Q: What does ML-r²SCAN+rVV10 give for Sr₄Ca₈Se₃S₉ [Pm]?
A: The highest LO phonon frequency at Γ is 324 1/cm.

Q: What does ML-r²SCAN+U give for AgCoO₂ [R-3m]?
A: The highest LO phonon frequency at Γ is 701 1/cm.

Q: What does ML-r²SCAN give for Sc₄Al₂O₉ [P-1]?
A: The highest LO phonon frequency at Γ is 878 1/cm.

Q: What does ML-r²SCAN+rVV10 give for CeReAg2Br3Cl7 [Cm]?
A: The highest LO phonon frequency at Γ is 333 1/cm.